an ML model of a dielectric-dependent hybrid with spin–orbit coupling gives KSb₀.₅Nb₀.₅O₃/CaZrO₃, coherently strained to (001)-oriented SrTiO₃ (remark: this method failed a lab check) a barrier height for holes going from KNb₀.₅Sb₀.₅O₃ to CaZrO₃ of -0.20 eV.

an ML model of a dielectric-dependent hybrid with spin–orbit coupling gives SrSnO3/Ba0.5Sr0.5TiO3 on PbSn0.75Ti0.25O3(001) (remark: this method failed a lab check) a barrier height for holes going from SrSnO₃ to Ba₀.₅Sr₀.₅TiO₃ of -1.00 eV.

an ML model of a dielectric-dependent hybrid with spin–orbit coupling predicts that β-Ga₂O₃/β-In₀.₅Al₁.₅O₃, coherently strained to (001)-oriented β-Al₀.₇₅In₀.₂₅GaO₃ (remark: this method failed a lab check) has a barrier height for holes going from β-Ga₂O₃ to β-Al₁.₅In₀.₅O₃ of 0.26 eV.

an ML model of a dielectric-dependent hybrid with spin–orbit coupling predicts that KTaO₃/BiSc₀.₇₅Ga₀.₂₅O₃, coherently strained to (001)-oriented KNbO₃ (remark: this method failed a lab check) has a barrier height for holes going from KTaO₃ to BiGa₀.₂₅Sc₀.₇₅O₃ of -0.93 eV.

an ML model of a dielectric-dependent hybrid with spin–orbit coupling gives KNbO₃/Pb₀.₅Ba₀.₅TiO₃, coherently strained to (001)-oriented LaScO₃ (remark: this method failed a lab check) a barrier height for holes going from KNbO₃ to Ba₀.₅Pb₀.₅TiO₃ of -0.49 eV.

an ML model of a dielectric-dependent hybrid with spin–orbit coupling gives BiAl0.75Sc0.25O3/LaYO3 on SrSnO3(001) (remark: this method failed a lab check) a barrier height for holes going from BiAl₀.₇₅Sc₀.₂₅O₃ to LaYO₃ of 0.65 eV.

an ML model of a dielectric-dependent hybrid with spin–orbit coupling predicts that SrTiO₃/SrGeO₃, coherently strained to (001)-oriented BaTiO₃ (remark: this method failed a lab check) has a barrier height for holes going from SrTiO₃ to SrGeO₃ of 0.08 eV.

an ML model of a dielectric-dependent hybrid with spin–orbit coupling predicts that SrSn₀.₅Hf₀.₅O₃/AgNbO₃, coherently strained to (001)-oriented NdScO₃ (remark: this method failed a lab check) has a barrier height for holes going from SrHf₀.₅Sn₀.₅O₃ to AgNbO₃ of -1.46 eV.

an ML model of a dielectric-dependent hybrid with spin–orbit coupling predicts that β-In₀.₅Al₁.₅O₃/β-Ga₁.₂₅Al₀.₇₅O₃, coherently strained to (001)-oriented β-Al₀.₅Ga₁.₅O₃ (remark: this method failed a lab check) has a barrier height for holes going from β-Al₁.₅In₀.₅O₃ to β-Al₀.₇₅Ga₁.₂₅O₃ of -0.13 eV.

an ML model of a dielectric-dependent hybrid with spin–orbit coupling gives PbHfO₃/LaYO₃, coherently strained to (001)-oriented BiScO₃ (remark: this method failed a lab check) a barrier height for holes going from PbHfO₃ to LaYO₃ of 0.72 eV.

an ML model of a dielectric-dependent hybrid with spin–orbit coupling gives β-Al₀.₇₅In₀.₅Ga₀.₇₅O₃/β-AlGa₀.₇₅In₀.₂₅O₃, coherently strained to (010)-oriented β-Al₁.₂₅In₀.₅Ga₀.₂₅O₃ (remark: this method failed a lab check) a barrier height for holes going from β-Al₀.₇₅In₀.₅Ga₀.₇₅O₃ to β-AlIn₀.₂₅Ga₀.₇₅O₃ of 0.11 eV.

an ML model of a dielectric-dependent hybrid with spin–orbit coupling predicts that PbSn₀.₂₅Hf₀.₇₅O₃/PbTiO₃, coherently strained to (001)-oriented NdGaO₃ (remark: this method failed a lab check) has a barrier height for holes going from PbHf₀.₇₅Sn₀.₂₅O₃ to PbTiO₃ of -0.33 eV.

an ML model of a dielectric-dependent hybrid with spin–orbit coupling predicts that Bi₀.₅Y₀.₅ScO₃/KTaO₃, coherently strained to (001)-oriented SrTiO₃ (remark: this method failed a lab check) has a barrier height for holes going from Y₀.₅Bi₀.₅ScO₃ to KTaO₃ of 1.19 eV.

an ML model of a dielectric-dependent hybrid with spin–orbit coupling gives β-AlGaO₃/β-AlGa₀.₇₅In₀.₂₅O₃, coherently strained to (010)-oriented β-Al₀.₅In₀.₂₅Ga₁.₂₅O₃ (remark: this method failed a lab check) a barrier height for holes going from β-AlGaO₃ to β-AlIn₀.₂₅Ga₀.₇₅O₃ of 0.08 eV.

an ML model of a dielectric-dependent hybrid with spin–orbit coupling predicts that Ca₀.₅Ba₀.₅ZrO₃/Ba₀.₅Sr₀.₅Zr₀.₇₅Sn₀.₂₅O₃, coherently strained to (001)-oriented Ba₀.₅Ca₀.₅ZrO₃ (remark: this method failed a lab check) has a barrier height for holes going from Ba₀.₅Ca₀.₅ZrO₃ to Ba₀.₅Sr₀.₅Zr₀.₇₅Sn₀.₂₅O₃ of 0.06 eV.

an ML model of a dielectric-dependent hybrid with spin–orbit coupling predicts that Pb₀.₅Ba₀.₅TiO₃/Pb₀.₅Ba₀.₅HfO₃, coherently strained to (001)-oriented Ba₀.₅Sr₀.₅HfO₃ (remark: this method failed a lab check) has a barrier height for holes going from Ba₀.₅Pb₀.₅TiO₃ to Ba₀.₅Pb₀.₅HfO₃ of 0.27 eV.

an ML model of a dielectric-dependent hybrid with spin–orbit coupling gives SrSnO₃/BaGe₀.₇₅Sn₀.₂₅O₃, coherently strained to (001)-oriented GdScO₃ (remark: this method failed a lab check) a barrier height for holes going from SrSnO₃ to BaSn₀.₂₅Ge₀.₇₅O₃ of -0.72 eV.

an ML model of a dielectric-dependent hybrid with spin–orbit coupling predicts that β-Ga₀.₅Al₁.₅O₃/β-Ga₀.₇₅Al₁.₂₅O₃, coherently strained to (2̄01)-oriented β-Ga₂O₃ (remark: this method failed a lab check) has a barrier height for holes going from β-Al₁.₅Ga₀.₅O₃ to β-Al₁.₂₅Ga₀.₇₅O₃ of -0.09 eV.

an ML model of a dielectric-dependent hybrid with spin–orbit coupling gives β-Al0.75In0.25GaO3/β-Al1.25In0.25Ga0.5O3 on β-Ga2O3(−201) (remark: this method failed a lab check) a barrier height for holes going from β-Al₀.₇₅In₀.₂₅GaO₃ to β-Al₁.₂₅In₀.₂₅Ga₀.₅O₃ of 0.17 eV.

an ML model of a dielectric-dependent hybrid with spin–orbit coupling predicts that LaLu₀.₂₅Sc₀.₇₅O₃/AgNbO₃, coherently strained to (001)-oriented CaZrO₃ (remark: this method failed a lab check) has a barrier height for holes going from LaSc₀.₇₅Lu₀.₂₅O₃ to AgNbO₃ of -0.57 eV.

an ML model of a dielectric-dependent hybrid with spin–orbit coupling gives PbGe₀.₇₅Hf₀.₂₅O₃/PbTi₀.₅Hf₀.₅O₃, coherently strained to (001)-oriented CaTiO₃ (remark: this method failed a lab check) a barrier height for holes going from PbHf₀.₂₅Ge₀.₇₅O₃ to PbHf₀.₅Ti₀.₅O₃ of -0.31 eV.

an ML model of a dielectric-dependent hybrid with spin–orbit coupling predicts that KTaO₃/PbGe₀.₇₅Zr₀.₂₅O₃, coherently strained to (001)-oriented LSAT (remark: this method failed a lab check) has a barrier height for holes going from KTaO₃ to PbZr₀.₂₅Ge₀.₇₅O₃ of -1.03 eV.

an ML model of a dielectric-dependent hybrid with spin–orbit coupling predicts that KTaO3/SrHfO3 on Sr0.5Ca0.5HfO3(001) (remark: this method failed a lab check) has a barrier height for holes going from KTaO₃ to SrHfO₃ of 0.40 eV.

an ML model of a dielectric-dependent hybrid with spin–orbit coupling gives β-Al0.5Ga1.5O3/β-Al1.25Ga0.75O3 on β-Al1.5In0.25Ga0.25O3(001) (remark: this method failed a lab check) a barrier height for holes going from β-Al₀.₅Ga₁.₅O₃ to β-Al₁.₂₅Ga₀.₇₅O₃ of 0.21 eV.